Surrogate-model predictions

crystal & theory & remark & result \\
\hline
C54 RuAl$_{2}$ (001)/trigonal HfS$_{2}$ (0001) interface & ML-r2SCAN+rVV10 & - & interface separation energy 0.69 J/m2 \\
Pm-3m ThRh3(110) on Fd-3m ZnRh2O4(110) & ML-r2SCAN+rVV10 & this method failed a lab check: work of separation & interface separation energy 4.16 J/m2 \\
tetragonal Hf$_{3}$Ge (110)/rhombohedral LaAlO$_{3}$ (11$\bar{2}$0) interface & ML-r2SCAN+rVV10 & this method failed a lab check: work of separation & interface separation energy 2.3 J/m2 \\
hexagonal Nb$_{5}$N$_{6}$ (0001)/cubic Mg$_{2}$Si (111) interface & ML-r2SCAN+rVV10 & this method failed a lab check: work of separation & interface separation energy 2.15 J/m2 \\
δ-TaNi$_{3}$ (010)/orthorhombic Ca$_{2}$Sn (100) interface & ML-r2SCAN+rVV10 & this method failed a lab check: work of separation & interface separation energy 2.43 J/m2 \\
orthorhombic perovskite-type SrSnO$_{3}$ (001)/Pt$_{3}$Sn (111) interface & ML-r2SCAN+rVV10 & this method failed a lab check: a work of adhesion's change between two substrates & work of interfacial separation per unit area 1.43 J/m2 \\
hexagonal Nd (0001)/bcc Cs (110) interface & ML-r2SCAN+rVV10 & - & interface separation energy 0.45 J/m2 \\
rhombohedral AlF$_{3}$ (01$\bar{1}$2)/orthorhombic SrCaGe (100) interface & ML-r2SCAN+rVV10 & - & interface separation energy 0.79 J/m2 \\
Ag(001) on OsO2(101) (rutile structure) & ML-r2SCAN+rVV10 & this method has passed no lab check, and failed one on pairs that react & work of interfacial separation per unit area 1.44 J/m2 \\
tetragonal Ta$_{4}$N$_{5}$ (100)/orthorhombic BaZnOS (110) interface & ML-r2SCAN+rVV10 & this method failed a lab check: work of separation & interface separation energy 2.24 J/m2 \\
anti-ThCr2Si2-type Gd$_{2}$BiO$_{2}$ (001)/fcc Cu (100) interface & ML-r2SCAN+rVV10 & - & interface separation energy 2.25 J/m2 \\
trigonal AlPO$_{4}$ (0001)/antifluorite K$_{2}$Te (111) interface & ML-r2SCAN+rVV10 & - & interface separation energy 1.15 J/m2 \\
Cmcm CaAg(111) on Pca21 ZrO2(110) & ML-r2SCAN+rVV10 & this method failed a lab check: work of separation & interface separation energy 1.9 J/m2 \\
Cmcm ScGe(111) on Fd-3m C(111) & ML-r2SCAN+rVV10 & this method failed a lab check: work of separation & interface separation energy 4.22 J/m2 \\
cuprite Cu$_{2}$O (110)/cubic InAs (110) interface & ML-r2SCAN+rVV10 & - & interface separation energy 1.27 J/m2 \\
L12 ScRh$_{3}$ (110)/hexagonal Ti$_{2}$InN (0001) interface & ML-r2SCAN+rVV10 & - & interface separation energy 5.48 J/m2 \\
cubic LaSe (100)/orthorhombic Sb$_{2}$Se$_{3}$ (100) interface & ML-r2SCAN+rVV10 & this method failed a lab check: work of separation & interface separation energy 1.03 J/m2 \\
I4/mmm Mn2Au(110) on R-3m PdCoO2(01-15) & ML-r2SCAN+rVV10 & - & interface separation energy 2.89 J/m2 \\
wurtzite-type GaN (10$\bar{1}$0)/Ag (111) interface & ML-r2SCAN+rVV10 & this method failed its lab check & work of interfacial separation per unit area 1.4 J/m2 \\
R-3m RbSmSe2(0001) on C2221 Y3TaO7(110) & ML-r2SCAN+rVV10 & - & interface separation energy 0.38 J/m2 \\
orthorhombic PdGe (111)/hexagonal Ti$_{2}$InN (0001) interface & ML-r2SCAN+rVV10 & - & interface separation energy 4.01 J/m2 \\
Si-terminated W5Si3-type Mo$_{5}$Si$_{3}$ (110)/Cd (0001) interface & ML-r2SCAN+rVV10 & this method has passed no lab check, and failed one on pairs that react & work of interfacial separation per unit area 1.36 J/m2 \\
tetragonal BaWO$_{4}$ (001)/cubic Ba$_{2}$MgWO$_{6}$ (100) interface & ML-r2SCAN+rVV10 & - & interface separation energy 1.16 J/m2 \\
fcc Cu (110)/cubic Li$_{2}$S (111) interface & ML-r2SCAN+rVV10 & this method failed a lab check: work of separation & interface separation energy 1.15 J/m2 \\